Estimates, from a fitted model

Columns: ML-estimated direct gap [eV]; ML-estimated formation enthalpy [eV atom⁻¹]; ML-estimated Debye temperature [K]
Na2Re2.76Ta0.24Te6 0.55 -0.38 140
NiGa2Se4 1.17 -0.66 220
Rb3Bi2Cl9 3.76 -1.58 160
InAg5S4 1.46 -0.27 170
CaCu3Zr4O12 2.42 -2.86 570
KLi2NbS4 3.01 -1.34 240
P3m1 ScLiTe2 1.80 -1.36 220
BaO3 4.30 -1.63 290
RbPbCl3 3.91 -1.63 150
Sr3Te2Br2 3.56 -2.16 190
Cmcm SrYAgSe3 2.48 -1.71 230
SnIn6Te10 1.15 -0.39 160
GeTe0.37Se0.63 0.51 -0.25 210
P3m1 YNaSSe 3.93 -2.04 290
SeCO4 5.30 -1.02 290
Sc2CoSe4 1.12 -1.43 270
Cs4HgI6 3.26 -1.41 85
RePCl 1.83 -0.60 390
KBa2ClO6 4.81 -1.80 290
CoAgAsS4 1.70 -0.29 240
PbS0.8Te0.2 0.69 -0.46 190
Li4TiSe4 2.66 -1.33 250
K2Se5 1.61 -0.63 170
Zn3Rh4S9 1.35 -0.68 330